ML-r2SCAN meta-GGA gives In2Rh2PdHf [#156] a modulus of rigidity (G) of 39 GPa.
ML-r2SCAN with HSE06 band edges predicts that interstitial S in SrPb2Hf2S7 [Cmc21] (in the growth that favours it most) (remark: further charges may be stable) has a defect formation energy at mid-gap of 0.9 eV.
ML-r2SCANh predicts that AgTeO4 [#66] has a static k value of 12.
ML-r2SCAN meta-GGA predicts that Bi5Sc8La12Te15 [#139] has a Drude plasma frequency of 2.9 eV.
ML-r2SCAN with HSE06 band edges gives an In_Cd center in SnAlGaCdP4 [#82] (remark: further charges may be stable) a (0/1+) charge transition level above the VBM of 2.0 eV.
ML-r2SCANh gives Sn8PtBa7O24 [#99] (remark: without LO-TO splitting) a top zone-centre optical mode of 782 cm⁻¹.
ML-r2SCAN meta-GGA gives amorphous SiO2/HfO2 with an oxide layer of 75% Be and 25% Lu (remark: a learned potential made the glass; this method failed a lab check; the HfO2 is largely crystalline) a Vth shift of -0.03 V.
ML-r2SCAN meta-GGA gives Sc4CS [C2/m] an enthalpy of formation of -1.0 eV/atom.
ML-r2SCAN+rVV10 with HSE06 band edges predicts that Au(001) on CaO(001) (rock salt structure) has an electron barrier height of 3.4 eV.
ML-r2SCAN meta-GGA gives an amorphous SiO2/HfO2 stack with an oxide layer whose cations are 75% uranium and 25% strontium (remark: a learned potential made the glass; this method failed a lab check; the HfO2 is largely crystalline) a Vth shift of -0.35 V.
ML-r2SCAN+U predicts that FeCaTeO6 [#14] (remark: without LO-TO splitting) has a top zone-centre optical mode of 750 cm⁻¹.
ML-r2SCAN+rVV10 with HSE06 band edges predicts that the Bi2Al4O9(100)/ScAl3C3(0001) heterojunction has a valence band offset of Bi2Al4O9 with respect to ScAl3C3 of -3.1 eV.